La₆Ni₂Cu(101) slab (space group Immm)
functional: ML-r²SCAN
electron work function: 2.90 eV

Co₃₃Ni₃₆Nb₁₆W₁₅ glass
functional: ML-r²SCAN
remark: a learned potential made the glass; the modulus is about 15% above a fully relaxed glass's
E-modulus: 159 GPa

RaSr₇C₄N₈O₄ (space group P2₁)
functional: ML-r²SCAN
incompressibility: 64 GPa

Ba2AcUO6 (space group P21/c), Sr on Ac's site, in the growth that favours it most
functional: ML-r²SCAN with HSE06 band edges
remark: further charges may be stable
defect formation energy E^f for a mid-gap Fermi level: -0.47 eV

Cu₂MgSiSeS₃ (space group Cm), point defect Al_Mg
functional: ML-r²SCAN with HSE06 band edges
remark: further charges may be stable
(0/-) charge transition level above the VBM: 2.42 eV

P41212 SiO2(001) on F-43m CuBr(100)
functional: ML-r²SCAN+rVV10 with HSE06 band edges
valence band discontinuity ΔEv (positive if higher in SiO₂): -3.52 eV

Ti₂₀Cu₃Ir₂₄Au (space group P4̄m2)
functional: ML-r²SCAN
estimated band gap: 0.00 eV

amorphous Hf65B23Cu12 oxide
functional: ML-r²SCAN
remark: a learned potential made the glass
total dielectric constant (electronic + ionic): 15.3

amorphous Sn₅S₈₃Te₁₂
functional: ML-r²SCAN with HSE06's shift
remark: a learned potential made the glass; this method failed a lab check
estimated Tauc bandgap Eg: 1.46 eV

YInAl2Te6 (space group Pna21)
functional: ML-r²SCAN
electronic part of the relative permittivity at the r²SCAN level: 7.60

Cu₂NpBr₆ (space group P2₁/c)
functional: ML-r²SCAN+U+rVV10 and HSE06
electronic part of the relative permittivity (εel): 4.22

film of Pa3̄ PtP₂(100) on Pa3̄ PdAs₂(100)
functional: ML-r²SCAN+rVV10
remark: this method failed a lab check
work of separation W_sep: 1.89 J/m2